{"formula": "VCr2In2GeB3", "sg": "P63/mmc", "xc": "ML-r²SCAN", "shear modulus [GPa]": 71}